Crystal; Functional; Remark; n-type Schottky barrier [eV]
YRh₅/ZnO (10-10); ML-r²SCAN with HSE06 band edges; this method failed a lab check; -0.20
GdSi₂/4H-SiC (0001); ML-r²SCAN with HSE06 band edges; "this method failed a lab check; 4f levels left out"; 1.08
YZn₁₂/4H-SiC (000-1); ML-r²SCAN with HSE06 band edges; this method failed a lab check; 2.61
Re2P on AlN(0001); ML-r²SCAN with HSE06 band edges; this method failed a lab check; 2.25
ZrZn₂/Ga₂AsSb (001); ML-r²SCAN with HSE06 band edges; this method failed a lab check; 0.02
TaGe₂/InAlAs₂ (110); ML-r²SCAN with HSE06 band edges; this method failed a lab check; 0.53
Ni₃Sb/CdS (0001); ML-r²SCAN with HSE06 band edges; this method failed a lab check; 0.24
VIr/ZnO (000-1); ML-r²SCAN with HSE06 band edges; this method failed a lab check; 0.03
Zr₃In/H-terminated diamond (001); ML-r²SCAN with HSE06 band edges; this method failed a lab check; 4.68
Au₃Cu/GaN (10-10); ML-r²SCAN with HSE06 band edges; this method failed a lab check; 1.38
Nb₃Sn/Ga₂AsP (110); ML-r²SCAN with HSE06 band edges; this method failed a lab check; 1.00
Ti3Ga on BAs(001); ML-r²SCAN with HSE06 band edges; this method failed a lab check; 0.98
Ti3Ga on Si(001); ML-r²SCAN with HSE06 band edges; this method failed a lab check; 0.30
Zr₅Pb₃/CdSe (0001); ML-r²SCAN with HSE06 band edges; this method failed a lab check; -0.55
CuAl on diamond(110); ML-r²SCAN with HSE06 band edges; this method failed a lab check; 4.40
Cr₃Ge/In₂AsP (001); ML-r²SCAN with HSE06 band edges; this method failed a lab check; 0.01
Nb3Rh on InAlAs2(001); ML-r²SCAN with HSE06 band edges; this method failed a lab check; 0.56
TaPt3 on CdZnTe2(110); ML-r²SCAN with HSE06 band edges; this method failed a lab check; 0.57
Hf₂Si/N-terminated diamond (001); ML-r²SCAN with HSE06 band edges; this method failed a lab check; 3.41
TiRu on Ge(110); ML-r²SCAN with HSE06 band edges; this method failed a lab check; 0.48
AgZn/F-terminated diamond (111); ML-r²SCAN with HSE06 band edges; this method failed a lab check; 0.65
Ti₃Ga/CdSe (0001); ML-r²SCAN with HSE06 band edges; this method failed a lab check; -0.53
NbGa₃/Si (001), with Ag segregated at the interface; ML-r²SCAN with HSE06 band edges; this method failed a lab check; 0.44
TaAl3 on In2AsP(001); ML-r²SCAN with HSE06 band edges; this method failed a lab check; -0.14
VNi2Ga on 4H-SiC(000-1); ML-r²SCAN with HSE06 band edges; this method failed a lab check; 1.27
VH2 on diamond(001); ML-r²SCAN with HSE06 band edges; this method failed a lab check; 4.00
NbB₂/CdTe (001); ML-r²SCAN with HSE06 band edges; this method failed a lab check; 0.37
YNi/CdTe (001); ML-r²SCAN with HSE06 band edges; this method failed a lab check; 0.08
YPb₂/BP (001); ML-r²SCAN with HSE06 band edges; this method failed a lab check; 0.87
VIr on AlN(10-10); ML-r²SCAN with HSE06 band edges; this method failed a lab check; 2.80
Nb3Sn on Ge(111); ML-r²SCAN with HSE06 band edges; this method failed a lab check; 0.51
YIr/BP (110); ML-r²SCAN with HSE06 band edges; this method failed a lab check; 1.26